Values estimated by a neural network for materials that may not exist (not simulated directly).

We ran ML-hybrid DFT (HSE06) on amorphous Y55Si27Al18 oxide (remark: a learned potential made the glass) and found that its estimated gap with tail states is 5.46 eV.
We ran ML-r2SCAN+rVV10 on a film of CuAu (101) on cuprite-structured Cu$_2$O (111) (remark: this method failed a lab check) and found that its work of separation is 1.76 J/m².
We ran ML-DFT (r2SCAN) on a (001) slab of monoclinic O$_5$Ra$_4$Rb in C2/m and found that its work function is 2.38 eV.
When Fd-3m NdPt2(111) on R-3m SnBi2Te4(0001) is calculated with ML-r2SCAN+rVV10 with HSE06 band edges (remark: this method failed a lab check; 4f levels left out), the electron barrier is -0.33 eV.
When amorphous MgSiCH (atomic ratio Mg:Si:C:H = 16:38:17:29, density 2.254 g/cm³) is calculated with ML-r2SCAN+rVV10 (remark: a learned potential made the glass), the formation energy is 0.00 eV/atom.
When Y2GaGe in Cmcm is calculated with ML-DFT (r2SCAN), the shear modulus is 54 GPa.
We ran ML-r2SCAN+rVV10, averaged at 300 K on tetragonal EuLi$_2$Se$_4$Si in I-42m and found that its mean hole mass is 21.6 mₑ.
We ran ML-DFT (r2SCAN) on crystalline MoTiC$_2$/amorphous HfSiO$_4$, with 4.5 O/nm² at the interface (remark: a learned potential made the glass) and found that its unrelaxed work of separation is 1.78 J/m².
When In0.25Ga0.75As/In0.3125Ga0.6875P on GaAs(001) is calculated with ML-HSE06 + SOC (remark: this method failed a lab check), the hole barrier from the first layer into the second is 0.51 eV.
When monoclinic CaCr$_2$O$_{11}$Ru$_2$ in C2 is calculated with ML-r2SCAN+U, the bulk modulus is 58 GPa.
We ran ML-DFT (r2SCAN) on monoclinic Ba$_6$MgO$_{12}$Ru$_2$ in C2/m (calculated at 300 K) and found that its isotopically pure lattice thermal conductivity is 4.4 W/(m K).
When orthorhombic ILiNiO$_4$ in Pnma (calculated at 300 K) is calculated with ML-r2SCAN+U, the isotopically pure lattice thermal conductivity is 2.56 W/(m K).